Surrogate-model predictions

1. Pm-3m TbMg(100) on P21/m NbSe3(10-1): ML-estimated r2SCAN+rVV10 ideal work of separation (W_sep) 2.94 J/m²
2. Ta(100)/Mo₃Al₂C(110): ML-estimated r2SCAN+rVV10 ideal work of separation (W_sep) 4.76 J/m²
3. Yb(110)/In₄Sn₃O₁₂(100): ML-estimated r2SCAN+rVV10 (remark: this method failed a lab check: work of separation) ideal work of separation (W_sep) 3.06 J/m²
4. NdHg(110)/Sr₂Si(100): ML-estimated r2SCAN+rVV10 (remark: this method failed a lab check: work of separation) ideal work of separation (W_sep) 1.05 J/m²